Li6MgAl2 (space group R-3m, no. 166) by ML-r2SCAN -> plasma frequency 5.01 eV